Estimates for ideal, clean interfaces

Task: estimate the surrogate r2SCAN+rVV10 result for Pnma IrGe(001) on I4/mcm W2B(101).
Answer: work of separation 4.25 J/m²

Q: What does surrogate r2SCAN+rVV10 give for a Hf(10-10)/HfO2(001) (Pbca) junction (remark: this method failed a lab check: work of separation)?
A: The work of separation is 2.76 J/m².

Q: What does surrogate r2SCAN+rVV10 give for I4/mcm TiSb2(101) on P6/mmm ZrB2(0001)?
A: The work of separation is 3.38 J/m².

Task: estimate the surrogate r2SCAN+rVV10 result for an AlInAs2(112) [zincblende (110)]/AlAs(100) junction.
Answer: work of separation 1.18 J/m²

Task: estimate the surrogate r2SCAN+rVV10 result for a MnAs(10-10)/LaGa2(10-12) junction.
Answer: work of separation 1.7 J/m²

Q: What does surrogate r2SCAN+rVV10 give for a Be(0001)/ScAl3(111) junction?
A: The work of separation is 2.69 J/m².

Q: What does surrogate r2SCAN+rVV10 give for Fm-3m NaBr(100) on C2/m GaTe(20-1)?
A: The work of separation is 0.15 J/m².

Task: estimate the surrogate r2SCAN+rVV10 result for an IrO2(110)/Bi2OS2(001) junction (remark: this method failed a lab check: work of separation).
Answer: work of separation 1.22 J/m²